Estimates from a network trained on simulations.

ML-DD-r²SCANH with spin-orbit coupling run on Se₃As₄P₃ (R3) finished: predicted VBM–CBM gap = 1.81 eV
ML-HSE06 run on V₃OF₁₁ (P1) finished: predicted VBM–CBM gap = 3.45 eV
ML-HSEsol run on RuPu₉Ce₃Ba₁₄O₄₂ (P1̄) finished: predicted VBM–CBM gap = 1.95 eV
ML-HSE06 run on Li₁₆CuTi₅Ga₂Si₈O₄₁ (P1) finished: predicted VBM–CBM gap = 2.22 eV
ML-HSE06 run on ScCu₂YO₄ (R3̄m) finished: predicted VBM–CBM gap = 3.79 eV
ML-HSE06 run on In₂Ca₂Te₃ (P3m1) finished: predicted VBM–CBM gap = 0.72 eV
ML-HSE06 run on Be₃ZrHfNaRbO₈ (P1) finished: predicted VBM–CBM gap = 5.97 eV
ML-HSE06 run on Ba2YPaO6 (R3) finished: predicted VBM–CBM gap = 5.39 eV